Learned estimates of DFT results for real and hypothetical materials:

With ML-GW (G0W0 from r²SCAN), we obtain for K2MgH4 (space group I4/mmm, no. 139) a predicted bandgap of 6.0 eV.
With ML-RPBE, we obtain for the La2Mg2Ge2Te(10-14) surface (space group R-3m, no. 166) an energy of nitrogen adsorption with the revised Perdew–Burke–Ernzerhof (RPBE) functional of 0.1 eV.
With ML-r²SCAN, we obtain for LuGaB4 (space group Pbam, no. 55) a modulus of rigidity (G) of 135 GPa.
Calculations on B4CF8 (space group I-4, no. 82) with ML-r²SCAN yield a bulk modulus B of 10 GPa.
With ML-r²SCAN+rVV10, we obtain for tellurium-sulfur glass (83 at.% Te and 17 at.% S) (remark: a learned potential made the glass) a formation energy per atom of 0.1 eV atom⁻¹.
Calculations on Gd3O4F (space group C2/m, no. 12) with ML-HSE yield a predicted bandgap of 5.5 eV.
With ML-r²SCAN+D3, we obtain for germanium-silicon-antimony-tellurium-sulfur glass (32 at.% Ge, 18 at.% Si, 7 at.% Sb, 14 at.% Te and 29 at.% S) (remark: a learned potential made the glass) a formation energy per atom of -0.1 eV atom⁻¹.
Calculations on the ZnMoSi3S9(11-20) surface (space group P-6c2, no. 188) with ML-r²SCAN yield an E_vac − E_VBM of 5.7 eV.
With an ML model of a learned potential, we obtain for amorphous Sb85Mg15 oxide a density of 4.3 g/cm^3.
Calculations on aluminum at the magnesium position in Mg4SnSe2S4 (space group Cm, no. 8) (in the growth that favours it most) with ML-r²SCAN+rVV10 with HSE06 band edges (remark: further charges may be stable) yield an energy of defect formation with the Fermi level at the gap centre of 0.0 eV.
Calculations on the Nb2Mg3(110) surface (space group Immm, no. 71) with ML-RPBE yield a ΔE_ads(OH) at the RPBE level of -1.6 eV.
Calculations on amorphous As46Sb27S27 with ML-r²SCAN+rVV10 (remark: a learned potential made the glass) yield a density of 4.7 g/cm^3.
Calculations on P42/mnm RuO2(100) on I4/mcm V5Si3(110) with ML-r²SCAN+rVV10 (remark: this method failed a lab check) yield a work of separation (WoS) of 5.5 J/m^2.
Calculations on hexagonal Al5C3N(0001) with a C15 MgCu2(111) overlayer with ML-r²SCAN+rVV10 with HSE06 band edges (remark: this method failed a lab check) yield an electron injection barrier of 0.6 eV.
With ML-r²SCAN+rVV10, we obtain for FrScTe2 (space group R-3m, no. 166) a predicted bandgap of 1.0 eV.
With ML-r²SCAN+rVV10, we obtain for a neutral missing tellurium atom in SmAgTe2 (space group P-421m, no. 113) (Te-rich) an energy of formation of 3.0 eV.
Calculations on a neutral missing strontium atom in strontium monoaluminate (SrAl2O4) (space group P63, no. 173) (Sr-rich) with ML-r²SCAN yield an energy of formation of 10.6 eV.
With ML-HSE, we obtain for CaReSb2 (space group R3m, no. 160) a predicted bandgap of 0.1 eV.
Calculations on the Gd3Si5/6H-SiC(000-1) interface with ML-r²SCAN yield a specific interfacial energy of 1.8 J/m^2.
With ML-r²SCAN+rVV10, we obtain for a cubic FeCo(110)/orthorhombic YCuS2(100) stack, lattice match 2 (remark: this method failed a lab check) a work of separation (WoS) of 1.5 J/m^2.
With ML-HSE, we obtain for ZnAlPS (space group R3m, no. 160) a predicted bandgap of 3.0 eV.
With ML-r²SCAN, we obtain for a neutral missing oxygen atom in Sr3Al3SbSi2O14 (space group P321, no. 150) (O-rich) an energy of formation of 4.5 eV.
Calculations on a cubic InP(110)/trigonal MgO2H2(0001) heterostructure with ML-r²SCAN+rVV10 with HSE06 band edges yield a VBO (film relative to the substrate) of 0.2 eV.
Calculations on amorphous Ta80B7Nb13 with ML-r²SCAN (remark: a learned potential made the glass; the modulus is about 15% above a fully relaxed glass's) yield a Young's modulus of 143 GPa.
With ML-r²SCAN, we obtain for Al-La-Si-O glass (cation ratio Al:La:Si = 73:21:6) (remark: a learned potential made the glass) a predicted energy gap including band tails of 4.2 eV.
Calculations on a GaN channel with an a-HfO1.71P0.19 dielectric with ML-r²SCAN with hybrid band edges (remark: a learned potential made the glass; this method failed a lab check) yield a CBO (insulator relative to the semiconductor) of 1.9 eV.
With an ML model of the study of adsorption in HSE06 (starting from r²SCAN's structures), we obtain for the Hf2MnZn3Ga4Ru4(114) surface (space group P-4m2, no. 115) a HSE06 adsorption energy of CO of -2.2 eV.
With ML-r²SCAN+rVV10, we obtain for Sr6In4CuGe5P7 (space group I41/a, no. 88) an E_form of -0.8 eV atom⁻¹.
Calculations on interstitial P in KCu4AsSe4 (space group P21) (in the growth that favours it most) with ML-r²SCAN with HSE06 band edges (remark: further charges may be stable) yield an energy of defect formation with the Fermi level at the gap centre of 2.1 eV.
Calculations on the Ni4CoSiB2(102) surface (space group I4/mcm, no. 140) with ML-r²SCAN yield a work function φ of 4.9 eV.
Calculations on H2Mo2O7 (space group C2, no. 5) with ML-r²SCANh yield a static k value of 9.
Calculations on Mg2SnGeN4 (space group Pc, no. 7) with ML-r²SCAN yield a CBM effective mass of 0.24 m_e.